Output of a DFT surrogate for possibly hypothetical materials (not simulated directly):

ML-r2SCAN predicts that a neutral Ga vacancy in GaScN2 [Pmc21] (Ga-rich) has a formation energy of 6.72 eV. ML-r2SCAN gives a neutral Ag vacancy in Nb2Ag3 [P21/m] (Ag-rich) a formation energy of 1.01 eV. ML-r2SCAN+U gives a neutral missing oxygen atom (v<sub>O</sub>) in MnCu<sub>2</sub>B<sub>2</sub>O<sub>6</sub> [P2<sub>1</sub>/c] (O-rich limit) a formation energy of 3.82 eV. ML-r2SCAN+rVV10 predicts that a neutral missing cadmium atom (v<sub>Cd</sub>) in cadmium germanium phosphide [I-42d] (Cd-rich limit) has a formation energy of 2.84 eV. ML-r2SCAN gives a neutral missing rhodium atom (v<sub>Rh</sub>) in Rh<sub>3</sub>Y<sub>7</sub> [P6<sub>3</sub>mc] (Rh-rich limit) a formation energy of 2.39 eV. ML-r2SCAN predicts that a neutral missing palladium atom (v<sub>Pd</sub>) in In<sub>2</sub>Pd<sub>9</sub>Cu [P4/mmm] (Pd-rich limit) has a formation energy of 0.90 eV. ML-r2SCAN gives a neutral missing hafnium atom (v<sub>Hf</sub>) in SnHf<sub>2</sub> [Pnnm] (Hf-rich limit) a formation energy of 1.84 eV. ML-HSE06 predicts that a neutral missing oxygen atom (v<sub>O</sub>) in Tl<sub>9</sub>Li<sub>3</sub>B<sub>4</sub>O<sub>12</sub> [P6<sub>3</sub>/m] (O-rich limit) has a formation energy of 4.65 eV. ML-r2SCAN predicts that a neutral missing aluminum atom (v<sub>Al</sub>) in AlAu<sub>6</sub>Sc<sub>5</sub> [Immm] (Al-rich limit) has a formation energy of 1.54 eV. ML-r2SCAN gives a neutral missing oxygen atom (v<sub>O</sub>) in calcium selenate [P2<sub>1</sub>/c] (O-rich limit) a formation energy of 1.22 eV. ML-r2SCAN gives a neutral missing silicon atom (v<sub>Si</sub>) in strontium monosilicide [Immm] (Si-rich limit) a formation energy of 1.73 eV. ML-r2SCAN gives a neutral missing iridium atom (v<sub>Ir</sub>) in RhIr<sub>3</sub>In<sub>4</sub>Hf<sub>16</sub> [C2/m] (Ir-rich limit) a formation energy of 3.89 eV. ML-r2SCAN gives a neutral missing oxygen atom (v<sub>O</sub>) in Li<sub>6</sub>O<sub>2</sub>Te [Pnma] (O-rich limit) a formation energy of 6.57 eV. ML-r2SCAN predicts that a neutral missing oxygen atom (v<sub>O</sub>) in Sm<sub>3</sub>SbO<sub>3</sub> [C2/m] (O-rich limit) has a formation energy of 6.39 eV. ML-r2SCAN predicts that the V_{La}⁰ defect in monoclinic RbLa(CO3)2 [C2/c] (La-rich regime) has a formation energy of 14.66 eV. ML-r2SCAN predicts that a neutral missing iron atom (v<sub>Fe</sub>) in Rh<sub>3</sub>Fe<sub>2</sub> [R-3m] (Fe-rich limit) has a formation energy of 1.85 eV. ML-r2SCAN predicts that a neutral missing germanium atom (v<sub>Ge</sub>) in Zn<sub>2</sub>CaGe<sub>2</sub> [I4/mmm] (Ge-rich limit) has a formation energy of 0.35 eV. ML-r2SCAN gives a neutral missing sulfur atom (v<sub>S</sub>) in Y<sub>2</sub>GeS [Cmcm] (S-rich limit) a formation energy of 4.90 eV. ML-r2SCAN gives a neutral missing magnesium atom (v<sub>Mg</sub>) in Ni<sub>3</sub>Ga<sub>3</sub>Al<sub>2</sub>Mg<sub>12</sub> [P6/mmm] (Mg-rich limit) a formation energy of 0.79 eV. ML-r2SCAN gives a neutral missing yttrium atom (v<sub>Y</sub>) in Cu<sub>2</sub>Ni<sub>2</sub>Y [P4/nmm] (Y-rich limit) a formation energy of 4.00 eV. ML-r2SCAN predicts that a neutral missing oxygen atom (v<sub>O</sub>) in CaSr<sub>2</sub>C<sub>6</sub>O<sub>6</sub>N<sub>6</sub> [R-3] (O-rich limit) has a formation energy of 4.74 eV. ML-r2SCAN gives a neutral missing selenium atom (v<sub>Se</sub>) in diselenium pentoxide [P2<sub>1</sub>] (Se-rich limit) a formation energy of 3.82 eV. ML-r2SCAN predicts that a neutral missing tellurium atom (v<sub>Te</sub>) in Ni<sub>2</sub>GeTe<sub>5</sub> [R3m] (Te-rich limit) has a formation energy of 0.90 eV. ML-r2SCAN+U predicts that a neutral missing zirconium atom (Va<sub>Zr</sub>) in V<sub>2</sub>Zr<sub>18</sub>O<sub>41</sub> [P-1] (Zr-rich limit) has a formation energy of 13.76 eV.